Surrogate-model predictions

formula	space group	case	method	remark	-3/-4 level relative to the VBM [eV]
hexagonal La2O3	P-3m1	Re atom occupying a La site beside Li substituting for La	estimated HSE06	shallow levels aren't counted	4.85